Calculated results with some random noise added

approximate HSE06 run on rutile TiO2, nearest-neighbor pair of a Mg_Ti substitution and fluorine at an oxygen site (remark: sensitive to the host's soft mode) finished: binding energy evaluated at the host's own trapped electron's level = 0.28 eV
approximate HSE06 run on polar orthorhombic HfO2, nearest-neighbour pair of one C atom in place of a host O atom and Si at a site normally held by Hf finished: transition level above valence band (+1/-2) = 3.52 eV
approximate HSE06 run on InGaZnO4 (space group P2/m), Mg_Zn-V_Zn complex, an ordered alloy finished: energy gain upon Mg_Zn(0) + v_Zn(-2) → Mg_Zn–v_Zn(-2) = 0.02 eV
approximate HSE06 run on wurtzite GaN (space group P63mc), C on Ga's site next to Mn on Ga's site finished: energy of the +2/+1 transition above the valence band top = 0.79 eV